Q: What does ML-DFT-r2SCAN give for amorphous SiO2/HfO2 with an oxide layer of 50% Lu and 50% Ga (remark: a learned potential made the glass; this method failed a lab check; the HfO2 is largely crystalline)?
A: The threshold voltage shift is -0.083 V.

Q: What does ML-DFT-r2SCAN give for Ti3Be on amorphous ZrO2 (remark: a learned potential made the glass; this method failed a lab check)?
A: The Φ_m,eff is 3.76 eV.